Estimates, from a fitted model

For each compound: ML-estimated modulus of compression [GPa]; ML-estimated Debye characteristic temperature [K]; ML-estimated enthalpy of formation [eV per atom]
K6NiSn3Br20 is 14 136 -1.31
La2Si4As6C is 63 308 -0.55
Zn0.9Fe0.1Se is 62 261 -0.80
Au0.26Pd0.74Te2 is 62 198 -0.24
SbS is 27 202 -0.27
Zn2Ni2S7 is 75 363 -0.52
BaNaP3H3Br3O6 is 21 227 -1.82
Ba0.1La0.9FeO2.833 is 160 462 -2.84
EuTi2Si3Ir7 is 230 298 -0.85
YGa2Ge2 is 77 285 -0.48
RhN2 (rhodium pernitride) is 310 692 0.20
Al2Cr3Si is 140 534 -0.25
Sc2BF9 is 53 418 -3.87
Ga2AsPO8 is 41 365 -2.14
HfZrTiSb is 100 238 -0.59
Mn2.82Sn1.18 is 63 278 -0.08
Nd2Ge2S7 is 49 272 -1.36
Al0.68Fe0.32HO2 is 130 719 -2.22
SrCa2Be6As6 is 68 401 -0.71
LaSi2Ge2 is 80 322 -0.44
Al18Zn3Mo2 is 100 441 -0.17
Hf3As4 (I-43d, no. 220) is 120 286 -1.02
SmMn2Si1.89Ge0.11 is 100 437 -0.60
Ca2EuTaO6 is 140 439 -3.44